Properties predicted by machine learning for materials that may not exist:

When a (112)-oriented surface of Ba$_{3}$P$_{2}$Ru$_{3}$ in No. 119 is calculated with ML-BEEF-vdW, on RPBE's structures, the E$_{ads}$(H) from BEEF-vdW is -0.70 eV.
When Sc$_{4}$C$_{2}$AsS in No. 187 is calculated with ML-DFT-PBEsol, the shear modulus is 82 GPa.